Estimates, from a fitted model

For each compound: ML-estimated electrical resistivity [microhm-centimetres]; ML-estimated Debye θ [K]; ML-estimated enthalpy of formation ΔH_f [eV/atom]; ML-estimated thermal conductivity λ [W/(m K)]
Eu0.98Hf0.02PdCd | 38 182 -0.66 20.9
K0.95Ni1.85Pd0.01Se2 (potassium nickel palladium selenide) | 310 206 -0.63 2.64
LaNaSb3 (lanthanum sodium antimonide) | 120 201 -0.74 6.8
SmCuBi | 72 230 -0.64 2.08
Au2Sn intermetallic | 27 161 -0.12 27.6
GdB2 | 61 559 -0.66 30.3
Cr3B2 (chromium boride) | 39 824 -0.38 33.0
Zr0.93Ti0.07B2 (zirconium titanium boride) | 10 937 -1.1 105